* MnWLaB4 (space group Imm2): ML-r2SCAN meta-GGA shear modulus 128 GPa
* KAsSe2 (space group P21/c): ML-r2SCAN meta-GGA shear modulus 7.0 GPa